About these data: all values are estimated by a machine-learned model of the named method and are neither calculated nor measured. Some random noise has been added.

Applied to a single Mg atom replacing Si at the SiGe (110) face beneath a layer of Mg (remark: an idealized interface), ML-r²SCAN gives the minimum segregation energy (interface minus semiconductor interior, at the most favourable site) as about -1.1 eV.
In the case of Zn occupying one Si site at the interface of Si (100) with an overlayer of VRh (remark: an idealized interface), the dopant segregation energy from ML-r²SCAN is -2.3 eV.
With exchange and correlation described by ML-HSE06, the association energy (> 0 is attractive) for neutral defects for substitutional Sr on the Sn site paired with Al in an interstitial position in tetragonal SnO is 0.9 eV.
Within ML-HSE06, the pair binding strength (energy by which the neutral pair lies below its separate neutral constituents) for one Sb atom in place of a host S atom in the first coordination shell of one Cr atom adsorbed on the sheet in MoS2 monolayer comes to 1.6 eV.
This section concerns Zn at a site normally held by Ge sitting between the ErSi film and the Ge (100) surface (remark: an idealized interface), whose segregation energy in ML-r²SCAN is about -1.5 eV.
For the dopant segregation energy of Pt at an interstitial site where Ru meets Ge (111) (remark: an idealized interface), ML-r²SCAN yields about -1.3 eV.
The short answer is that the ML-r²SCAN energy of segregation (dopant at the optimal interface site minus dopant in the semiconductor) for In occupying one Ge site at the junction of Yb3Si5 (AlB2 type with ordered vacancies) and Ge (100) (remark: an idealized interface) is -0.9 eV.
If you need the relaxed work of separation for WO3 (001) (monoclinic tungsten trioxide type) covered first with 8.3e14 N atoms per square centimetre and then with Pt (001) (remark: not checked against measurements), ML-r²SCAN gives about 0.11 J m-2.
ML-r²SCAN puts the work of separation after relaxation for the interface between CuZn (110) and TaN (001) (rock salt structure) containing H at a dose of 3.5e14 cm^-2 (remark: not checked against measurements) at 1.1 J m-2.
For reference, the ML-r²SCAN+rVV10 relaxed work of separation (impurity left on the energetically preferred surface) for the interface between Cu (001) and VSi-terminated V3Si (001) (A15 type) containing 13.8 Al atoms per square nanometre (remark: this method has passed no lab check, and failed one on pairs that react) is 3.24 J m-2.
Checked the ML-r²SCAN relaxed work of separation for a layer of Sn (100) on a substrate of Li2O (111) (antifluorite type) with H at 0.92 monolayer coverage sandwiched between them (remark: not checked against measurements) and got about 0.01 J m-2.
